## RhSi on 6H-SiC(000-1)
ML-r2SCAN with HSE06 band edges results
remark: this method failed a lab check
n-type SBH: 1.25 eV

## MgRh deposited on CdTe(001)
ML-r2SCAN with HSE06 band edges results
remark: this method failed a lab check
n-type SBH: 0.29 eV

## CuGa₂ deposited on H-terminated diamond(111)
ML-r2SCAN with HSE06 band edges results
remark: this method failed a lab check
n-type SBH: 4.89 eV

## Li deposited on ZnO(0001)
ML-r2SCAN with HSE06 band edges results
remark: this method failed a lab check
n-type SBH: -0.42 eV

## Ru2Si on Ge(001)
ML-r2SCAN with HSE06 band edges results
remark: this method failed a lab check
n-type SBH: 0.62 eV

## TaMoN deposited on AlGaN₂(101̄0)
ML-r2SCAN with HSE06 band edges results
remark: this method failed a lab check
n-type SBH: 1.55 eV

## Rh2P on AlAs(001)
ML-r2SCAN with HSE06 band edges results
remark: this method failed a lab check
n-type SBH: 0.89 eV

## Be deposited on H-terminated diamond(100)
ML-r2SCAN with HSE06 band edges results
remark: this method failed a lab check
n-type SBH: 4.91 eV

## VCoSi deposited on diamond(111)
ML-r2SCAN with HSE06 band edges results
remark: this method failed a lab check
n-type SBH: 4.05 eV

## Mn₂Ga₅ deposited on 4H-SiC(0001̄)
ML-r2SCAN with HSE06 band edges results
remark: this method failed a lab check
n-type SBH: 1.87 eV

## MgRh on O-terminated diamond(001)
ML-r2SCAN with HSE06 band edges results
remark: this method failed a lab check
n-type SBH: 4.01 eV

## LaZn4 on β-Ga2O3(001)
ML-r2SCAN with HSE06 band edges results
remark: this method failed a lab check
n-type SBH: 0.01 eV

## Hf₂Pd deposited on diamond(111)
ML-r2SCAN with HSE06 band edges results
remark: this method failed a lab check
n-type SBH: 4.07 eV

## AuAl₂ deposited on 6H-SiC(0001)
ML-r2SCAN with HSE06 band edges results
remark: this method failed a lab check
n-type SBH: 1.31 eV

## VPt deposited on AlAs(110)
ML-r2SCAN with HSE06 band edges results
remark: this method failed a lab check
n-type SBH: 0.88 eV

## Ir₂Si deposited on diamond(111)
ML-r2SCAN with HSE06 band edges results
remark: this method failed a lab check
n-type SBH: 4.60 eV